Rough figures, taken from calculations and perturbed at random

At the approximate hybrid DFT (HSE06) level, a missing carbon atom neighboring nitrogen substituting for carbon in zincblende silicon carbide shows a pair binding energy (energy released on pairing) for (N_C-V_C)••• from N_C• + V_C•• of -1.2 eV.

According to approximate hybrid DFT (HSE06), a missing aluminum atom neighboring chlorine substituting for oxygen in alpha-aluminum oxide (remark: Cl_O–v_Al can rearrange into a lower defect; v_Al can rearrange into a lower defect) has a pair binding energy (energy released on pairing) for (Cl_O-V_Al)′ from Cl_O• + V_Al′′ of 3.12 eV.

At the approximate hybrid DFT (HSE06) level, an interstitial beryllium atom neighboring arsenic substituting for nitrogen in gallium(III) nitride (GaN) (remark: the host may rearrange around As_N–Be_i(0)) shows a pair binding energy (energy released on pairing) for Fermi energy at the conduction band edge of 0.73 eV.